ML-r2SCAN+rVV10 gives zinc-blende BN(110) grown on Ca2GeO4(101) a shortest nearest-neighbor distance across the interface of 1.46 Å.
ML-r2SCAN+U and HSE06 gives Ba2CoF6 (space group I4/mmm) an electronic zero-frequency reflectivity R(0) of 0.0483.
ML-r2SCAN+rVV10 and r2SCAN predicts that Ca3Mg2As2S2 (space group C2/m) has a C12 of 31 GPa.
ML-DFT-r2SCAN predicts that Sc3SiAg2 (space group P4/mmm) has a lowest Drude plasma frequency of 2.99 eV.
ML-r2SCAN+rVV10 gives the Cu(AsF6)2 (1-21) surface (space group P-1) a scalar surface stress ½ Tr f (positive if tensile) of 0.23 N/m.
ML-DFT-r2SCAN predicts that Sc2Ge2O7 (space group P41212) has a mass per unit volume of 4.49 g/cm3.
ML-DFT-r2SCAN gives IrPZn3 (space group P3121) a cohesive energy of 3.25 eV per atom.
ML-DFT-r2SCAN gives CdIn3GeN5 (space group P21) (at 300 K) a κ-weighted median phonon speed of 2.77 km s⁻¹.
ML-DFT-r2SCAN gives MgPd4Pt3 (space group C2/m) a R at λ = 550 nm of 68.7 %.
ML-DFT-r2SCAN gives ScMgMn2O6 (space group P1) a ΘCW of 142 K.
ML-DFT-r2SCAN predicts that Zn2InAg2Pt (space group Pm-3m) has a R at λ = 633 nm of 77.1 %.
ML-r2SCAN+U+rVV10 gives ZnCoBr4 (space group C2221) a predicted direct band gap of 3.16 eV.